Surrogate-model predictions

Task: estimate the ML-r2SCAN+rVV10 result for Fd-3m LiZn(100) covered by P6_3/mcm Y5Si3(10-10).
Answer: work of separation 1.7 J/m²

Task: estimate the ML-r2SCAN+rVV10 result for Im-3m Fe(100) on Pm-3m CoGa(111).
Answer: work of separation 3.88 J/m²

Q: What does ML-r2SCAN+rVV10 give for P6422 TaSi2(0001) on Fm-3m Rb2O(111) (remark: this method failed a lab check: work of separation)?
A: The work of separation is 0.6 J/m².

Task: estimate the ML-r2SCAN+rVV10 result for Fm-3m Pt(100) covered by I4/mmm Pt2Si(101).
Answer: work of separation 3.43 J/m²

Q: What does ML-r2SCAN+rVV10 give for P6_3/mmc Zr2N2S(0001) covered by Fm-3m NaI(100)?
A: The work of separation is 0.3 J/m².

Q: What does ML-r2SCAN+rVV10 give for Fm-3m Tl2PtCl6(100) covered by R-3m KSmS2(0001)?
A: The work of separation is 0.57 J/m².

Q: What does ML-r2SCAN+rVV10 give for R-3m CaCN2(11-20) covered by Pm-3m SrTl(110) (remark: this method failed a lab check: work of separation)?
A: The work of separation is 1.1 J/m².

Q: What does ML-r2SCAN+rVV10 give for Pa-3 PdSb2(100) on Fm-3m MgO(100) (remark: this method failed a lab check: work of separation)?
A: The work of separation is 0.41 J/m².

Q: What does ML-r2SCAN+rVV10 give for Pm-3m LaZn(100) covered by Fd-3m LaNi2(111)?
A: The work of separation is 2.41 J/m².

Task: estimate the ML-r2SCAN+rVV10 result for Fm-3m Rb2Te(110) covered by P6_3/mmc Co(10-10) (remark: this method failed a lab check: work of separation).
Answer: work of separation 0.79 J/m²

Q: What does ML-r2SCAN+rVV10 give for F-43m InAs(110) covered by Pnma CaTiO3(001)?
A: The work of separation is 0.52 J/m².

Q: What does ML-r2SCAN+rVV10 give for I4/mcm Ni2B(101) on Immm Nb3B4(001)?
A: The work of separation is 5.06 J/m².